Machine-learned estimates follow: all values approximate what the named method would give, and none is a calculation or measurement. Some random noise has been added.

Using ML-estimated HSE06, we find that the attachment energy (one extra neutral interstitial joining a neutral cluster, positive if bound) for a cluster of four In substituted next to a vacancy in diamond-cubic germanium after capturing the ruthenium interstitial is 1.6 eV.
Density functional theory with ML-estimated HSE06 puts the trap binding energy (last interstitial only, all species neutral, positive if trapped) for the defect in diamond-cubic Ge (Fd-3m) made by adding interstitial zirconium to the vacancy-dopant cluster Zn3V at about 2.5 eV.
Based on ML-estimated r2SCAN, the separation energy per unit area (after relaxation, impurity kept on the side that minimizes the energy) for the Cu(111)/Sc-ended ScB₂(0001) (aluminium diboride structure) interface with a sheet density of 7.8e14 hydrogen atoms per cm² (remark: not checked against measurements) is estimated at 2.1 J m-2.
[ML-estimated r2SCAN] The interfacial dopant segregation energy for copper at an interstitial site at the interface of TaGe₂ on Ge(111) (remark: an idealized interface) is about -1.3 eV.
As for the Co(0001)/Ti-ended Ti₅Si₃(0001) (Mn5Si3 structure) junction incorporating 4.2 sulfur atoms per square nanometre (remark: not checked against measurements), the relaxed separation work with ML-estimated r2SCAN comes out at 2.6 J m-2.
Q: What is the ML-estimated HSE06 interstitial binding energy (relative to the existing neutral cluster and a distant neutral interstitial, positive if bound) for a single tungsten interstitial trapped by a dopant-vacancy complex of composition SnV in diamond cubic Si (Fd-3m)? A: about 2.6 eV.
Based on ML-estimated HSE06, the binding energy (positive if they attract) (between neutral defects) for Mo at a substitutional site neighboring O at a substitutional site in Ge is estimated at about 2.59 eV.
Next is the beryllium-on-Si substitution in the interfacial region of Ga (α-gallium)/Si(001) (remark: an idealized interface), where ML-estimated r2SCAN puts the minimum segregation energy (interface minus semiconductor interior, at the most favourable site) at -1.02 eV.
Estimated best-site segregation energy for arsenic substituting for Si at an interface site in the Mo₃Si (A15)/Si(111) stack (remark: an idealized interface) (ML-estimated r2SCAN): -0.51 eV.
Note that the ML-estimated HSE06 binding energy of the complex (neutral pair from neutral constituents, > 0 is attractive) for Cl on Si's site next to Ta on Si's site in diamond cubic Si (Fd-3m) is 2.3 eV.
System: VB(101) (CrB structure) covered first with fluorine at a dose of 4.4e14 cm^-2 and then with NiAl(110) (remark: this method has passed no lab check, and failed one on pairs that react); functional: ML-estimated r²SCAN+rVV10; film-substrate work of separation (including relaxation, with the impurity remaining on the surface where it is more stable): about 2.08 J m-2.
ML-estimated HSE06 predicts the pairing energy for neutral defects (> 0 is attractive) for a Fe interstitial defect next to Mg replacing In (Fe_i–Mg_In) in cubic In2O3 to be about 3.4 eV.
The entry for antimony on a host lattice site where PtSn₄ meets SiGe(110) (remark: an idealized interface) records the ML-estimated r2SCAN segregation energy as about -1.3 eV.
We consider the W_i defect at the RhGe/Ge(001) interface (remark: an idealized interface), for which the ML-estimated r2SCAN bulk-to-interface segregation energy is about -3.11 eV.
For interstitial niobium where Mo₂C meets Si(110) (remark: an idealized interface), the ML-estimated r2SCAN dopant segregation energy (best interface site relative to the semiconductor interior, negative if the interface is preferred) is -2.0 eV.
